Task: estimate the ML-r²SCAN result for BaIn6Y5 [No. 65].
Answer: states at Fermi level 0.510 per eV per atom

Q: What does ML-r2SCAN shifted to the HSE06 gap give for LaO8PRb2W [No. 73]?
A: The Abbe number is 47.0.